monoclinic Ta<sub>4</sub>H<sub>6</sub>N<sub>4</sub>O [#14] | ML-r2SCAN+rVV10 shifted to the HSE06 gap | α<sub>direct</sub> at λ = 589 nm 0 per μm
triclinic MgPt<sub>2</sub>F<sub>12</sub> [#2] | ML-r2SCAN+U+rVV10 shifted to the HSE06 gap | α<sub>direct</sub> at λ = 589 nm 6 per μm
monoclinic Li<sub>2</sub>LaBiSe<sub>4</sub> [#10] | ML-r2SCAN+rVV10 shifted to the HSE06 gap | α<sub>direct</sub> at λ = 589 nm 0 per μm
monoclinic Sr<sub>2</sub>AgBiO<sub>4</sub> [#10] | ML-r2SCAN+rVV10 shifted to the HSE06 gap | α<sub>direct</sub> at λ = 589 nm 0 per μm
monoclinic KZnAsSe<sub>3</sub> [#11] | ML-r2SCAN+rVV10 shifted to the HSE06 gap | α<sub>direct</sub> at λ = 589 nm 1 per μm
monoclinic Hf<sub>8</sub>H<sub>4</sub>N<sub>16</sub>O<sub>2</sub> [#3] | ML-r2SCAN+rVV10 shifted to the HSE06 gap | α<sub>direct</sub> at λ = 589 nm 0 per μm
Ba2SrZn3F12 [R-3m] | ML-r2SCAN shifted to the HSE06 gap | α<sub>direct</sub> at λ = 589 nm 0 per μm
Nd2Ge2O7 [P21] | ML-r2SCAN shifted to the HSE06 gap | α<sub>direct</sub> at λ = 589 nm 0 per μm
orthorhombic iodine(I) bromide [#63] | ML-r2SCAN+rVV10 shifted to the HSE06 gap | α<sub>direct</sub> at λ = 589 nm 0 per μm
CsCdMnCl5 [C2/c] | ML-r2SCAN+U+rVV10 shifted to the HSE06 gap | α<sub>direct</sub> at λ = 589 nm 0 per μm
orthorhombic KZr<sub>6</sub>CI<sub>14</sub> [#64] | ML-r2SCAN+rVV10 shifted to the HSE06 gap | α<sub>direct</sub> at λ = 589 nm 8 per μm
tetragonal AgInSnTe<sub>4</sub> [#82] | ML-r2SCAN shifted to the HSE06 gap with spin–orbit coupling | α<sub>direct</sub> at λ = 589 nm 25 per μm